Compound	Theory	Remark	Result
In0.5625Al0.4375As0.125P0.875/In0.125Al0.875As on GaAs(001)	ML-HSE06 + spin-orbit coupling	this method failed a lab check	band offset VBM(In<sub>0.5625</sub>Al<sub>0.4375</sub>As<sub>0.125</sub>P<sub>0.875</sub>) − VBM(In<sub>0.125</sub>Al<sub>0.875</sub>As) -0.18 eV
Al<sub>0.8125</sub>Ga<sub>0.1875</sub>As–Al<sub>0.0625</sub>Ga<sub>0.9375</sub>As heterointerface, coherently strained to (001)-oriented InP	ML-HSE06 + spin-orbit coupling	this method failed a lab check	band offset VBM(Al<sub>0.8125</sub>Ga<sub>0.1875</sub>As) − VBM(Al<sub>0.0625</sub>Ga<sub>0.9375</sub>As) -0.43 eV